1. amorphous Si54Ti46 oxide: an ML model of a learned potential mass density (ρ) 2.86 g/cm^3
2. germanium-silicon-arsenic-tellurium glass (15 at.% Ge, 9 at.% Si, 29 at.% As and 47 at.% Te): an ML model of a learned potential mass density (ρ) 4.92 g/cm^3
3. arsenic-antimony-tellurium-selenium glass (17 at.% As, 21 at.% Sb, 54 at.% Te and 8 at.% Se): an ML model of a learned potential mass density (ρ) 5.70 g/cm^3
4. Si25.4Ta4.6Ti2.6O67.4 glass: an ML model of a learned potential mass density (ρ) 2.91 g/cm^3
5. Si23Sc12.4O64.6 glass: an ML model of a learned potential mass density (ρ) 2.65 g/cm^3
6. amorphous Si86Ti7Ta7 oxide: an ML model of a learned potential mass density (ρ) 2.56 g/cm^3
7. gallium-arsenic-tellurium glass (16 at.% Ga, 12 at.% As and 72 at.% Te): an ML model of a learned potential mass density (ρ) 5.43 g/cm^3
8. amorphous La47Si31Sc22 oxynitride with 27% N: an ML model of a learned potential mass density (ρ) 4.92 g/cm^3
9. amorphous As45Ge15Te40: an ML model of a learned potential mass density (ρ) 5.09 g/cm^3
10. amorphous As95Al5 oxide: an ML model of a learned potential mass density (ρ) 3.48 g/cm^3
11. amorphous Mg43Ta32Ga25 oxide: an ML model of a learned potential mass density (ρ) 5.38 g/cm^3
12. Te29.4Ti6.4O49.4N14.8 glass: an ML model of a learned potential mass density (ρ) 4.69 g/cm^3
13. silicon-antimony-tellurium-selenium glass (38 at.% Si, 18 at.% Sb, 37 at.% Te and 7 at.% Se): an ML model of a learned potential mass density (ρ) 4.53 g/cm^3
14. selenium-sulfur glass (33 at.% Se and 67 at.% S): an ML model of a learned potential mass density (ρ) 2.69 g/cm^3
15. amorphous As67Al33 oxynitride with 11% N: an ML model of a learned potential mass density (ρ) 3.56 g/cm^3
16. amorphous As25Ge22Si12S34Se7: an ML model of a learned potential mass density (ρ) 3.34 g/cm^3